Estimates, from a fitted model

The ML-estimated electrical resistivity of B7W3N6 has a value of 570 μΩ-cm.
The ML-estimated atomic volume Ω of V10GaBC2 has a value of 11.77 Å³.